Estimated by a model fitted to DFT

We ran ML-estimated r2SCAN+rVV10 on Fm-3m Co2FeAl(111) grown on Fm-3m CdO(100) (remark: this method failed a lab check: work of separation) and found that its interface separation energy is 2.3 J m⁻².
We ran ML-estimated r2SCAN+rVV10 on I4/mcm W5Si3(110) on Pmc21 ScAlN2(010) [wurtzite (10-10)] (remark: this method failed a lab check: work of separation) and found that its interface separation energy is 2.7 J m⁻².
We ran ML-estimated r2SCAN+rVV10 on P21/c MoO2(010) grown on P63/mmc Tm(0001) and found that its interface separation energy is 4.1 J m⁻².
When P63/mmc Nb2GaC(0001) grown on Fm-3m ScS(100) is calculated with ML-estimated r2SCAN+rVV10, the interface separation energy is 2.5 J m⁻².
When P63mc AlN(10-10) grown on P21/c Ba2TiO4(001) is calculated with ML-estimated r2SCAN+rVV10, the interface separation energy is 1.2 J m⁻².
We ran ML-estimated r2SCAN+rVV10 on In(101) on PdCoO2(01−11) (delafossite structure) (remark: this method has passed no lab check, and failed one on pairs that react) and found that its work of interfacial separation per unit area is 2 J m⁻².
When Im-3m Cr(100) grown on C2/m AlWO4(20-1) is calculated with ML-estimated r2SCAN+rVV10 (remark: this method failed a lab check: work of separation), the interface separation energy is 1.5 J m⁻².
When Pm-3m AuZn(100) grown on P42/mnm TaO2(110) is calculated with ML-estimated r2SCAN+rVV10, the interface separation energy is 1.5 J m⁻².
We ran ML-estimated r2SCAN+rVV10 on P63/mmc Mg(10-11) grown on Pm-3m Ti3AlN(110) and found that its interface separation energy is 2.4 J m⁻².
When Fd-3m ZrW2(110) grown on P-62m TaN(10-11) is calculated with ML-estimated r2SCAN+rVV10, the interface separation energy is 4.1 J m⁻².
We ran ML-estimated r2SCAN+rVV10 on CuZn(110) on Al2O3(11−20) (corundum structure) (remark: this method failed a lab check: a work of adhesion's change between two substrates) and found that its work of interfacial separation per unit area is 1 J m⁻².
We ran ML-estimated r2SCAN+rVV10 on P6/mmm NdGa2(0001) grown on Pnma Pd3B(010) and found that its interface separation energy is 3.4 J m⁻².
We ran ML-estimated r2SCAN+rVV10 on Fm-3m SnTe(100) grown on P-3m1 CaMg2Bi2(10-11) and found that its interface separation energy is 0.6 J m⁻².
We ran ML-estimated r2SCAN+rVV10 on I4/mcm W5Si3(101) grown on Fm-3m Pb(100) and found that its interface separation energy is 1.9 J m⁻².
When R-3c ScBO3(10-11) grown on P42/n Ag4SiO4(110) is calculated with ML-estimated r2SCAN+rVV10, the interface separation energy is 1.3 J m⁻².
When I4/mcm TlInSe2(100) grown on I-42m Cu2HgGeS4(110) is calculated with ML-estimated r2SCAN+rVV10, the interface separation energy is 0.3 J m⁻².
When P63/mmc Ru(0001) grown on P63/mmc Ti(0001) is calculated with ML-estimated r2SCAN+rVV10, the interface separation energy is 5.8 J m⁻².
When Pm-3m Sc3InN(111) grown on Fm-3m KCl(110) is calculated with ML-estimated r2SCAN+rVV10 (remark: this method failed a lab check: work of separation), the interface separation energy is 0.8 J m⁻².
We ran ML-estimated r2SCAN+rVV10 on Fm-3m KI(100) grown on F-43m GaN(100) and found that its interface separation energy is 0.5 J m⁻².
We ran ML-estimated r2SCAN+rVV10 on Pm-3m CsBr(110) on I4/mmm Sr4P2O(101) and found that its interface separation energy is 0.4 J m⁻².
When Fm-3m Ir(100) on P-3m1 Pr2O2S(01-11) is calculated with ML-estimated r2SCAN+rVV10 (remark: this method failed a lab check: work of separation), the interface separation energy is 2 J m⁻².
When R-3m RbLuO2(0001) grown on P-3m1 MgAl2C2(0001) is calculated with ML-estimated r2SCAN+rVV10, the interface separation energy is 0.2 J m⁻².
When P-3m1 Sb2Te(0001) grown on F-43m SiC(110) is calculated with ML-estimated r2SCAN+rVV10 (remark: this method failed a lab check: work of separation), the interface separation energy is 1.3 J m⁻².
We ran ML-estimated r2SCAN+rVV10 on I-42m Cu2CdGeTe4(001) grown on I4/m Ba2CaWO6(001) and found that its interface separation energy is 1 J m⁻².
We ran ML-estimated r2SCAN+rVV10 on I4/mcm Mo5Si3(101) on Cmc21 Si2N2O(110) (remark: this method failed a lab check: work of separation) and found that its interface separation energy is 2.7 J m⁻².
When I4/mmm TaNi2(112) grown on I4/mmm WSi2(001) is calculated with ML-estimated r2SCAN+rVV10, the interface separation energy is 5.1 J m⁻².
We ran ML-estimated r2SCAN+rVV10 on P213 RhSi(111) grown on Pm-3m HfIr3(111) and found that its interface separation energy is 4.2 J m⁻².
When R-3m KTbS2(10-14) grown on R-3m Cs2O(10-14) is calculated with ML-estimated r2SCAN+rVV10, the interface separation energy is 0.7 J m⁻².
We ran ML-estimated r2SCAN+rVV10 on Fm-3m Au(100) grown on Pm-3n Nb3Ge(100) and found that its interface separation energy is 3.6 J m⁻².
We ran ML-estimated r2SCAN+rVV10 on Fm-3m Cu(111) grown on Pm-3m TiRe(110) and found that its interface separation energy is 4.2 J m⁻².
When P63/mmc Ru(10-11) grown on Fm-3m AcH2(111) is calculated with ML-estimated r2SCAN+rVV10, the interface separation energy is 3 J m⁻².
When P6222 TaGe2(0001) on Fm-3m Ir(111) is calculated with ML-estimated r2SCAN+rVV10, the interface separation energy is 4.5 J m⁻².